ML-r2SCAN+rVV10 gives Sc4BiNTe (Cmcm) a Young's modulus of 110 GPa.
ML-HSE06+SOC predicts that the GaAs/Ga0.4375In0.5625As interface on a (001) InAs substrate has an estimated first layer's gap of 0.28 eV.
ML-r²SCAN predicts that GaTi4C3 MAX phase has a highest plasma frequency of 3.5 eV.
ML-r2SCAN+rVV10 gives Hf6H8CdN10S2 (P2_1/c) a Poisson ratio of 0.29.